Surrogate-model predictions

wurtzite GaN, single Ca atom replacing Ga paired with the Y-on-Ga substitution at nearest-neighbour distance by ML-predicted HSE06 -> association energy for Ca_Ga(0) + Y_Ga(0) → Ca_Ga–Y_Ga(0) -0.01 eV
4H-SiC in P63mc, substitutional O on the C site adjacent to the In-on-C substitution by estimated HSE06 (remark: shallow levels aren't counted) -> charge transition level (+3/+2) below the conduction band minimum 3.01 eV
monoclinic ZrO2, one Fe atom in place of a host Zr atom directly beside one S atom in place of a host O atom by surrogate HSE06 (remark: shallow levels aren't counted) -> transition level above valence band (+5/+4) 0.74 eV
monoclinic HfO2, Mg substituting for Hf paired with an O interstitial by ML-predicted HSE06 (remark: shallow levels aren't counted) -> 0/-2 level relative to the VBM 1.73 eV
tetragonal SrTiO3 in I4/mcm, Cd_Sr-Fe_Sr complex by ML-HSE06 -> binding energy at E_F = mid-gap -0.02 eV
α-Al2O3, first-neighbour pair formed by B at a site normally held by Al and Na occupying one Al site by ML-predicted HSE06 -> neutral binding energy 1.36 eV
β-Si3N4, S substituting for N beside Ag replacing a Si atom by ML-estimated HSE06 -> neutral complex dissociation energy 5.59 eV
α-SnO in P4/nmm, rhenium at a tin site beside gallium substituting for tin by ML-predicted HSE06 (remark: shallow levels aren't counted) -> E(+2/+1) − E_VBM 0.34 eV
α-quartz SiO2, complex of F in place of one O atom and K on the Si site by ML-predicted HSE06 (remark: shallow levels aren't counted) -> thermodynamic +2/+1 level above the valence band 0.37 eV
wurtzite AlN, As substituting for N adjacent to S on the N sublattice by estimated HSE06 (remark: shallow levels aren't counted) -> position of the +2/+1 level above the VBM 0.98 eV
rhombohedral LaAlO3, vacancy on the La sublattice in the first coordination shell of substitutional Ga on the O site by ML-estimated HSE06 -> binding energy (positive if they attract) (Ga_O(+1) + v_La(-3) → Ga_O–v_La(-2)) 2.09 eV
diamond cubic Si in Fd-3m, B on Si's site next to interstitial vanadium (V, which isn't a vacancy) by surrogate hybrid DFT (HSE06) -> complex binding energy for B_Si⁻ + vanadiumᵢ²⁺ → (B_Si–vanadiumᵢ)⁺ (positive if bound) 0.96 eV
GaAs in F-43m, Br_As-V_As pair carrying total charge +1, zinc-blende by ML-estimated r2SCAN -> kinetic barrier to long-range diffusion 2.69 eV
HfZrO4 in Pc, Lu_Hf-H_i complex, an ordered alloy by ML-HSE06 -> binding energy (positive if they attract) (Lu_Hf(0) + H_i(+1) → Lu_Hf–H_i(+1)) 0.11 eV
beta-Ga2O3 in C2/m, Li on Ga's site next to interstitial Cr by ML-estimated HSE06 (remark: shallow levels aren't counted) -> transition level above valence band (+3/+2) 0.39 eV
2H-WSe2 in P63/mmc, Si-on-W substitution and a single Si atom replacing W on neighbouring sites by ML-HSE06 (remark: shallow levels aren't counted) -> ε(-2/-3) above the valence band maximum 1.43 eV